Estimates for ideal, clean interfaces

formula  theory  remark  work of separation [J/m²]
Pt3Si(110)/TaSi2(10-10) interface  ML-predicted r2SCAN+rVV10  -  3.8
LaVO4(001)/SrZrN2(10-14) interface  ML-predicted r2SCAN+rVV10  -  1.1
cubic TaN(100)/NaI(110) interface  ML-predicted r2SCAN+rVV10  this method failed a lab check: work of separation  0.4
V2B3(010)/Pm(0001) interface  ML-predicted r2SCAN+rVV10  -  3.2
V3S(100)/TaP(103) interface  ML-predicted r2SCAN+rVV10  -  3.2
Pnna BiTaO4(010) on P63/mmc InGaO3(0001)  ML-predicted r2SCAN+rVV10  -  1
Cmcm ZrGe2(001) on R-3m Sr2NI(10-14)  ML-predicted r2SCAN+rVV10  this method failed a lab check: work of separation  0.9
TaN(10-10) (P-6m2)/CaZn2As2(0001) interface  ML-predicted r2SCAN+rVV10  this method failed a lab check: work of separation  0.7
Cr3C(011)/triclinic HfZrO4(001) [baddeleyite (001)] interface  ML-predicted r2SCAN+rVV10  this method failed a lab check: work of separation  2.7
Cr3C2(001)/CuAl2(211) interface  ML-predicted r2SCAN+rVV10  -  3.8
Nb2Se3(10-1)/SnO2(110) interface  ML-predicted r2SCAN+rVV10  this method failed a lab check: work of separation  0.6
Ir2P(100)/FeCo(110) interface  ML-predicted r2SCAN+rVV10  -  5.1
LaSe(100)/YSe(100) interface  ML-predicted r2SCAN+rVV10  -  0.6